monoclinic CaTi3O7 [Cc, No. 9]
functional: ML-HSE06
remark: without LO-TO splitting
highest Γ-point phonon frequency: 890 cm-1

tetragonal YAl3As2P2O16 [I-4m2, No. 119]
functional: ML-HSE06
ε_inf: 2.95

glassy Zr31.4Nb1.7O66.9
functional: ML-r2SCAN+rVV10
remark: a learned potential made the glass
tensile modulus: 138 GPa

Tb2MnCu3Ge4 [Cmmm]
functional: ML-HSE06
remark: 4f levels left out
estimated electronic band gap: 0.00 eV

orthorhombic EuNiIn2 [Cmcm, No. 63]
functional: ML-r²SCAN
unscreened plasma frequency: 3.60 eV

glassy GeSbS (atomic ratio Ge:Sb:S = 60:16:24)
functional: ML-r2SCAN+rVV10
remark: a learned potential made the glass
formation energy per atom (E_form): 0.03 eV atom⁻¹

triclinic RbNaIn2Br8 [P-1, No. 2]
functional: ML-r2SCAN+rVV10
E_form: -1.28 eV atom⁻¹

kesterite Ag2CdSnSe4
functional: ML-r²SCAN
remark: without LO-TO splitting
highest Γ-point phonon frequency: 221 cm-1

amorphous In57Si25W18 oxide
functional: ML-r2SCAN with HSE06's shift
remark: a learned potential made the glass; this method failed a lab check
estimated Tauc gap: 3.85 eV

glassy Al34Mg4.9Y2O59
functional: ML-r2SCAN+rVV10
remark: a learned potential made the glass
formation energy per atom (E_form): -3.24 eV atom⁻¹

1L-ZrS3/As (01-12)
functional: ML-r2SCAN+rVV10
rigid work of separation: 0.35 J m⁻²

Zr2Cr2O [Fd-3m]
functional: ML-PBEsol
modulus of rigidity (G): 92 GPa

(101)-oriented orthorhombic YAl8Ge8Ir4 surface [Pnnm, No. 58]
functional: ML-r²SCAN
work function: 4.35 eV

NaCeFeWO6 [P21], Ce and Na on each other's sites, charge: 0
functional: ML-r2SCAN+U
formation energy of a close antisite pair: 0.75 eV

hexagonal Sb4Te3As12P4S [P6_3mc, No. 186]
functional: ML-r2SCAN+D4
estimated electronic band gap: 0.34 eV

orthorhombic Li2AgPS4 [Pmn2_1, No. 31]
functional: ML-r²SCAN
hole effective mass: 1.49 m_0

(001)-oriented triclinic Li4Ta3TeO12 surface [P1, No. 1]
functional: ML-RPBE
ΔE_N (RPBE): 1.95 eV

tetragonal ZnCN2 (110) with a rhombohedral Bi (01-12) overlayer
functional: ML-r2SCAN+rVV10 with HSE06 band edges
remark: this method failed a lab check
n-type Schottky barrier height: 2.71 eV

orthorhombic LiMnP3O9 [P2_12_12_1, No. 19]
functional: ML-r2SCAN+U
modulus of rigidity (G): 37.9 GPa

orthorhombic KCu(CO3)F [Pmc2_1, No. 26], K–O antisite pair, charge: 0
functional: ML-r²SCAN
formation energy of a close antisite pair: 5.09 eV

(100)-oriented cubic Mg4Ir9Pt3 surface [Pm-3m, No. 221]
functional: ML-r²SCAN
work function: 4.71 eV

(100)-oriented tetragonal Ti2MoCr surface [P4/mmm, No. 123]
functional: ML-r²SCAN
work function: 3.62 eV

β-Al0.25In0.25Ga1.5O3–β-(AlxGa1−x)2O3 (x = 0.25) heterointerface on a (010) β-Al1.25Ga0.75O3 substrate
functional: an ML model of a dielectric-dependent hybrid + SOC
remark: this method failed a lab check
valence band offset E_v(first layer) − E_v(second layer): 0.00 eV

monoclinic Na2Sr6TiMoO13 [P2_1/m, No. 11]
functional: ML-r²SCAN
E_form: -2.72 eV atom⁻¹